crystal; method; remark; ideal work of separation (W_sep) [J m⁻²]
Mg (10-10) [P6_3/mmc]/SiC (110) [F-43m]; ML-r2SCAN+rVV10; this method failed a lab check; 2.26
MoTe2 (0001) [P6_3/mmc]/CaO (100) [Fm-3m]; ML-r2SCAN+rVV10; this method failed a lab check; 0.38